Estimated by a model fitted to DFT

{"formula": "HfZrO4", "sg": "Pc", "case": "substitutional Y on the Hf site and substitutional Sc on the Zr site side by side, an ordered alloy", "xc": "ML-predicted HSE06", "remark": "shallow levels aren't counted", "0/-2 ionization level above the VBM [eV]": 1.15}
{"formula": "m-HfO2", "case": "vacancy on the Hf site beside substitutional In on the Hf sublattice", "xc": "ML-estimated HSE06", "remark": "shallow levels aren't counted", "-3/-5 charge-state transition energy above the VBM [eV]": 2.44}
{"formula": "hexagonal BN", "case": "substitutional As on the N sublattice paired with a Si_B substitution", "xc": "surrogate HSE06", "remark": "shallow levels aren't counted", "(+1/0) level measured from the valence band maximum [eV]": 3.02}
{"formula": "wurtzite AlN", "sg": "P63mc", "case": "one As atom in place of a host N atom with a single Ta atom replacing Al as its nearest neighbour", "xc": "ML-estimated HSE06", "remark": "shallow levels aren't counted", "ε(0/-1) above the valence band maximum [eV]": 5.32}